# Predictions of a model fitted to DFT for real and hypothetical materials (not calculations)

| Crystal | Symmetry | Case | Theory | Remark | Result |
|---|---|---|---|---|---|
| aluminum telluride (Al2Te5) | I4/m | As substitutional on Te (AsTe), at the chemical potential limit most favorable to the defect | ML-r2SCAN+rVV10 with HSE06 band edges | further charges may be stable | formation energy with Fermi level in mid gap 0.6 eV |
| Pm-3m KMgF3(110) on P63/mmc WS2(0001) | - | - | ML-r2SCAN+rVV10 with HSE06 band edges | - | valence offset (film less substrate) -5.1 eV |
| CuSbTeSe | R3m | - | ML-GGA-PBEsol | - | energy of formation -0.1 eV/atom |
| amorphous Ga12As23S65 | - | - | ML-HSE06 hybrid DFT | a learned potential made the glass | estimated gap without tail states 2.4 eV |
| monolayer HfS2 on Tl(0001) | - | - | ML-r2SCAN+rVV10 | - | unrelaxed work of separation 0.6 J/m² |
| Cd0.0625Zn0.9375O/In0.3125Al0.4375Ga0.25N heterojunction on a (0001) GaN substrate | - | - | ML-HSE06 + SOC | this method failed a lab check | hole barrier from the first layer into the second 0.1 eV |
| Cs2PuO3 | P21/m | - | ML-r2SCAN+rVV10 | - | mean electron mass 12 m_e |
| V2O3(SeO4)2 | C2/c | - | ML-r2SCAN+rVV10 | - | bulk modulus 41 GPa |